Surrogate-model predictions

formula & symmetry & case & method & remark & result \\
\hline
hexagonal La2O3 & P-3m1 & In occupying one La site and the O_i defect side by side & estimated HSE06 & - & fixed-charge binding energy for In_La(-2) + O_i(-2) → In_La–O_i(-4) 0.15 eV \\
zinc-blende InP & F-43m & N_P-V_P pair & estimated HSE06 & - & fixed-charge binding energy for N_P(0) + v_P(+1) → N_P–v_P(+1) 0.14 eV \\
β-Ga2O3 & - & nearest-neighbor pair of a Cu_i interstitial and a V_Ga vacancy & surrogate HSE06 & shallow levels aren't counted & transition level above valence band (-1/-2) 3 eV \\
bixbyite In2O3 & Ia-3 & complex of an As_O substitution and Mo substituting for In & surrogate HSE06 & - & energy released by the reaction As_O(0) + Mo_In(+2) → As_O–Mo_In(+2) 1.77 eV \\